# Properties predicted by machine learning (not simulated directly)

Calculations on a strontium titanate/BiLuO3 heterostructure, (001) orientation, at the in-plane lattice constant of YGa0.75Lu0.25O3 with an ML model of a dielectric-dependent hybrid+SOC (remark: this method failed a lab check) yield an electron barrier from the first layer into the second of 1.1 eV.
Calculations on a Pb0.5Ca0.5HfO3/Pb0.5Sr0.5SnO3 heterostructure, (001) orientation, at the in-plane lattice constant of KNbO3 with an ML model of a dielectric-dependent hybrid+SOC (remark: this method failed a lab check) yield an electron barrier from the first layer into the second of -1.5 eV.